Estimated by a model fitted to DFT

We ran ML-predicted r2SCAN+rVV10 on Fd-3m La2Zr2O7(110) on R-3m Bi2Se3(0001) and found that its interfacial work of separation is 0.27 J/m².
We ran ML-predicted r2SCAN+rVV10 on P42/mnm RuO2(101) on Fm-3m Ni(110) and found that its interfacial work of separation is 2.56 J/m².
When Pnma ZrPtGe(001) on P63/m Nb3Se4(10-10) is calculated with ML-predicted r2SCAN+rVV10, the interfacial work of separation is 1.65 J/m².
When tetragonal Mn2Au(110)/CrSi2-type TaGe2(10-11) is calculated with ML-predicted r2SCAN+rVV10, the interfacial work of separation is 2.45 J/m².
When face-centered cubic Au(100)/body-centered cubic Ag3PO4(100) is calculated with ML-predicted r2SCAN+rVV10 (remark: this method failed a lab check: work of separation), the interfacial work of separation is 1.41 J/m².
When rhombohedral GeTe(11-20)/high-temperature BaSiO3(001) is calculated with ML-predicted r2SCAN+rVV10, the interfacial work of separation is 0.45 J/m².
When cubic ZrRh3(110)/trigonal Sc2C(0001) is calculated with ML-predicted r2SCAN+rVV10, the interfacial work of separation is 3.93 J/m².
We ran ML-predicted r2SCAN+rVV10 on tetragonal MnAl(001)/rhombohedral KPrTe2(0001) (remark: this method failed a lab check: work of separation) and found that its interfacial work of separation is 0.35 J/m².
We ran ML-predicted r2SCAN+rVV10 on I-43d Bi4Ge3O12(110) on Fm-3m PbS(110) and found that its interfacial work of separation is 0.81 J/m².
When a film of RuAl(110) on CaWO4(112) (scheelite structure) is calculated with ML-predicted r2SCAN+rVV10 (remark: this method failed a lab check: a work of adhesion's change between two substrates), the interfacial work of separation is 0.76 J/m².
We ran ML-predicted r2SCAN+rVV10 on I-42m Cu2HgSiTe4(110) on F-43m InP(110) and found that its interfacial work of separation is 0.83 J/m².
When monoclinic LaTaO4(001)/monoclinic Cu2SnS3(010) is calculated with ML-predicted r2SCAN+rVV10, the interfacial work of separation is 0.91 J/m².
When P-3m1 Sm2O2Se(01-11) on F-43m CdTe(110) is calculated with ML-predicted r2SCAN+rVV10, the interfacial work of separation is 0.4 J/m².
When cubic Laves phase LuIr2(110)/CsCl-type TiRe(100) is calculated with ML-predicted r2SCAN+rVV10, the interfacial work of separation is 5.5 J/m².
We ran ML-predicted r2SCAN+rVV10 on hexagonal NdGa2(10-12)/cubic TmAu(111) and found that its interfacial work of separation is 2.4 J/m².
We ran ML-predicted r2SCAN+rVV10 on pyrochlore Lu2Sn2O7(110)/orthorhombic ScAlO3(001) and found that its interfacial work of separation is 1.44 J/m².